Predictions of a model fitted to DFT for possibly hypothetical materials (not first-principles results)

- amorphous SiO2/HfO2 with an oxide layer of 75% Sr and 25% Ga: ML-r2SCAN meta-GGA (remark: a learned potential made the glass; this method failed a lab check; the HfO2 is largely crystalline) threshold shift -0.889 V